{"compound": "Ba3 Hf1 Se5", "space_group": "C2/c", "system": "(101) surface plane", "method": "ML-r²SCAN", "IP [eV]": 4.55}